Estimates from a network trained on simulations for possibly hypothetical materials (not simulated directly).

Within ML-r²SCAN, amorphous niobium-nitrogen-tellurium-selenium (41 at.% Nb, 9 at.% N, 38 at.% Te and 12 at.% Se) (remark: a learned potential made the glass) is found to have a DC dielectric constant of 21.

Within ML-r²SCAN, the (100) facet of tetragonal CaPdAu₂ (space group P4/mmm) is found to have a WF of 4.2 eV.

the ScPt/β-Ga₂O₃(001) interface was studied in ML-r2SCAN with HSE06 band edges (remark: this method failed a lab check), where its n-SBH equals -0.1 eV.

Pnma LaInO3(100) on P-4m2 AlGaAs2(100) [zincblende (110)] was studied in ML-r2SCAN+rVV10 with HSE06 band edges, where its hole barrier from LaInO₃ into AlGaAs₂ equals -2.7 eV.

Within ML-r²SCAN, the Ni_Ga + Ga_Ni antisite pair in tetragonal NiGa₂ (space group I4/mcm) (charge: 0) is found to have a swap energy ΔE_swap for two nearby atoms of 1.6 eV.

Within ML-r²SCAN, the (010) surface of Ca2Ir5B4 (space group Fmmm) is found to have a WF of 3.2 eV.

a-Si₃₂.₈La₂.₉O₅₃.₄N₁₀.₉ was studied in ML-r2SCAN with HSE06's shift (remark: a learned potential made the glass; this method failed a lab check), where its estimated Tauc band gap equals 5.7 eV.

trigonal LaLuBe₃B₂O₉ (space group P3) was studied in ML-r²SCAN, where its clamped-ion dielectric permittivity ε(∞) equals 3.5.